Machine-learning estimates, not calculations

At the estimated r2SCAN+rVV10 level, a film of Ti₆Ge₅(011) on Pt₆Si₅(001) shows a work of separation of 3.61 J/m².
According to estimated r2SCAN+rVV10, Pmmn Cu3Ge(001) on P6/mmm YSi2(10-11) has a work of separation of 2.06 J/m².
At the estimated r2SCAN+rVV10 level, a film of NbGa₃(112) on WO₃(001) (remark: this method failed a lab check: work of separation) shows a work of separation of 1.31 J/m².
According to estimated r2SCAN+rVV10, a film of ThRh₃(110) on Sr₂Nb₂O₇(010) (remark: this method failed a lab check: work of separation) has a work of separation of 1.52 J/m².
According to estimated r2SCAN+rVV10, a film of Pd₃S(001) on RhF₃(01-12) (remark: this method failed a lab check: work of separation) has a work of separation of 1.41 J/m².
According to estimated r2SCAN+rVV10, a film of ZrGe(001) on NbPd₃(101) has a work of separation of 3.55 J/m².
At the estimated r2SCAN+rVV10 level, a Ce(001) coating on TiAl-terminated Ti₃AlC(111) (remark: this method has passed no lab check, and failed one on pairs that react) shows a work of separation of 2.79 J/m².
At the estimated r2SCAN+rVV10 level, a film of GaS(0001) on MgSiAs₂(100) shows a work of separation of 0.32 J/m².